Estimated by a model fitted to DFT

Within estimated r2SCAN+rVV10, the cubic NbC(100)/cubic RhSi(110) interface is found to have a work of separation of 2.42 J/m².
Within estimated r2SCAN+rVV10, the hexagonal MgB2(0001)/GdFeO3-type SrRuO3(100) interface is found to have a work of separation of 3.19 J/m².